Estimated by a model fitted to DFT

According to surrogate r2SCAN+rVV10, the Co2FeAl(111) (Fm-3m)/TaSe3(001) (P21/m) interface has a work of separation of 2.4 J/m². At the surrogate r2SCAN+rVV10 level, Fd-3m MgCu2(100) on Fm-3m LiI(100) (remark: this method failed a lab check: work of separation) shows a work of separation of 0.5 J/m².